Estimated by a model fitted to DFT

{"formula": "orthorhombic Si2N2O", "case": "F on N's site next to interstitial K", "xc": "ML-estimated HSE06", "reaction energy gain for F_N(-2) + K_i(+1) → F_N–K_i(-1) [eV]": 3.01}